CdGeAs2 [I-42d], carbon substitutional on arsenic; ML-r²SCAN+rVV10 with HSE06 band edges (remark: further charges may be stable); trap level E_t − E_v (+/0) 0.01 eV
Zr3N4 [I-43d], hydrogen at an interstitial site; ML-r²SCAN with HSE06 band edges (remark: further charges may be stable); trap level E_t − E_v (+/0) 1.57 eV
CaSe [Fm-3m], chlorine substitutional on selenium; ML-r²SCAN+rVV10 with HSE06 band edges (remark: further charges may be stable); trap level E_t − E_v (+/0) 2.94 eV
Mg3P2 [Ia-3], Co on Mg's site; ML-hybrid DFT (HSE06) (remark: further charges may be stable); trap level E_t − E_v (+/0) 0.20 eV